Machine-learning estimates for real and hypothetical materials (not first-principles results)

## Cs2Tl2CuO2F10 (space group P-1)
ML-r²SCAN results
remark: without LO-TO splitting
highest-frequency Γ mode without LO–TO splitting: 1430 cm⁻¹

## ScAl3N4 (space group P3m1)
ML-r²SCAN results
remark: without LO-TO splitting
highest-frequency Γ mode without LO–TO splitting: 774 cm⁻¹

## Na3BiO3 (space group I-43m)
ML-r²SCAN results
remark: without LO-TO splitting
highest-frequency Γ mode without LO–TO splitting: 613 cm⁻¹

## Li4Cu2Ni3F18 (space group Pc)
ML-PBE0 results
remark: without LO-TO splitting
highest-frequency Γ mode without LO–TO splitting: 647 cm⁻¹

## Ra2FeNbO6 (space group P21/c)
ML-r²SCAN+U results
remark: without LO-TO splitting
highest-frequency Γ mode without LO–TO splitting: 772 cm⁻¹

## La(SO4)Cl (space group P21/c)
ML-r²SCAN results
remark: without LO-TO splitting
highest-frequency Γ mode without LO–TO splitting: 1228 cm⁻¹

## Co3CuS4 (space group P-43m)
ML-r²SCAN+U results
remark: without LO-TO splitting
highest-frequency Γ mode without LO–TO splitting: 361 cm⁻¹

## Sr3Gd9Th3NiO19 (space group Cmcm)
ML-r²SCAN results
remark: without LO-TO splitting
highest-frequency Γ mode without LO–TO splitting: 593 cm⁻¹

## KCa8Dy2TlW2O18 (space group P3)
ML-r²SCAN results
remark: without LO-TO splitting
highest-frequency Γ mode without LO–TO splitting: 769 cm⁻¹

## FeP2OsO8 (space group P-1)
ML-r²SCAN+U results
remark: without LO-TO splitting
highest-frequency Γ mode without LO–TO splitting: 1176 cm⁻¹

## Ca4La2Sn2O11 (space group P42)
ML-r²SCAN results
remark: without LO-TO splitting
highest-frequency Γ mode without LO–TO splitting: 667 cm⁻¹

## CaHgO2 (space group Ccc2)
ML-r²SCAN results
remark: without LO-TO splitting
highest-frequency Γ mode without LO–TO splitting: 602 cm⁻¹

## Cu3Zn2TaO6 (space group C2/m)
ML-r²SCAN results
remark: without LO-TO splitting
highest-frequency Γ mode without LO–TO splitting: 788 cm⁻¹

## TbSc3O6 (space group P21/m)
ML-r²SCAN results
remark: without LO-TO splitting
highest-frequency Γ mode without LO–TO splitting: 675 cm⁻¹

## BaSiBO4F (space group P21/c)
ML-r²SCAN results
remark: without LO-TO splitting
highest-frequency Γ mode without LO–TO splitting: 1239 cm⁻¹

## CaIn4Sb2Ru2Au3 (space group C2)
ML-r²SCAN results
remark: without LO-TO splitting
highest-frequency Γ mode without LO–TO splitting: 224 cm⁻¹

## Tl2Hg2PdCl8 (space group C2/m)
ML-r²SCAN+rVV10 results
remark: without LO-TO splitting
highest-frequency Γ mode without LO–TO splitting: 347 cm⁻¹

## BiRhSe (space group Pbca)
ML-r²SCAN results
remark: without LO-TO splitting
highest-frequency Γ mode without LO–TO splitting: 223 cm⁻¹

## ErP3O9·3H2O (space group P-6)
ML-r²SCAN results
remark: without LO-TO splitting
highest-frequency Γ mode without LO–TO splitting: 3775 cm⁻¹

## LaNiSb (space group F-43m)
ML-r²SCAN results
remark: without LO-TO splitting
highest-frequency Γ mode without LO–TO splitting: 155 cm⁻¹

## Ga2InSn (space group Fm-3m)
ML-r²SCAN results
remark: without LO-TO splitting
highest-frequency Γ mode without LO–TO splitting: 155 cm⁻¹

## Ba3Ti3(TeO6)(AsO4)2 (space group P321)
ML-r²SCAN results
remark: without LO-TO splitting
highest-frequency Γ mode without LO–TO splitting: 872 cm⁻¹

## Ca2LaNbO6 (space group P21/c)
ML-r²SCAN results
remark: without LO-TO splitting
highest-frequency Γ mode without LO–TO splitting: 750 cm⁻¹

## MnCrO4·H2O (space group C2/c)
ML-r²SCAN+U results
remark: without LO-TO splitting
highest-frequency Γ mode without LO–TO splitting: 3218 cm⁻¹

## ordered Al0.4Ga0.6BiTe3 (space group Pmc21)
ML-r²SCANh results
remark: without LO-TO splitting
highest-frequency Γ mode without LO–TO splitting: 344 cm⁻¹

## Mn2CoHf (space group Imm2)
ML-r²SCAN results
remark: without LO-TO splitting
highest-frequency Γ mode without LO–TO splitting: 280 cm⁻¹

## Y2NF3 (space group P2/c)
ML-r²SCAN results
remark: without LO-TO splitting
highest-frequency Γ mode without LO–TO splitting: 645 cm⁻¹

## Al3TaO6 (space group Cmc21)
ML-r²SCAN results
remark: without LO-TO splitting
highest-frequency Γ mode without LO–TO splitting: 890 cm⁻¹

## Na4FePtO6 (space group C2)
ML-r²SCAN+U results
remark: without LO-TO splitting
highest-frequency Γ mode without LO–TO splitting: 564 cm⁻¹

## Cs6Te2Se (space group Immm)
ML-r²SCAN+rVV10 results
remark: without LO-TO splitting
highest-frequency Γ mode without LO–TO splitting: 122 cm⁻¹

## SrTh(PO4)2 (space group P4mm)
ML-PBE0 results
remark: without LO-TO splitting
highest-frequency Γ mode without LO–TO splitting: 1143 cm⁻¹

## Zn2Sn2AsP3 (space group C2)
ML-r²SCANh results
remark: without LO-TO splitting
highest-frequency Γ mode without LO–TO splitting: 348 cm⁻¹